Estimates for ideal, clean interfaces

P63/mmc Os(10-11) on P6/mmm NbAu2(10-11) | ML-estimated r2SCAN+rVV10 | interface separation energy: 4.9 J/m2
P63/mmc Os(0001) on P63/mcm Sc5Ge3(0001) | ML-estimated r2SCAN+rVV10 | interface separation energy: 3.3 J/m2
hexagonal Pr(0001) on a tetragonal Nb5Te4(110) substrate | ML-estimated r2SCAN+rVV10 | interface separation energy: 1.6 J/m2
L12 TmIn3(110) on a hexagonal Co(0001) substrate | ML-estimated r2SCAN+rVV10 | interface separation energy: 2.6 J/m2
Nb(110) on B-ended YB2(0001) | ML-estimated r2SCAN+rVV10 (remark: this method has passed no lab check, and failed one on pairs that react) | work of interfacial separation per unit area: 6.4 J/m2
P-3m1 HfTe2(0001) on Fd-3m LuIr2(111) | ML-estimated r2SCAN+rVV10 | interface separation energy: 1.4 J/m2
tetragonal ZnF2(100) on a cubic SiC2N4(100) substrate | ML-estimated r2SCAN+rVV10 | interface separation energy: 1.3 J/m2
Pnma SrNbO3(010) on P-3m1 SrMg2Sb2(0001) | ML-estimated r2SCAN+rVV10 (remark: this method failed a lab check: work of separation) | interface separation energy: 1.4 J/m2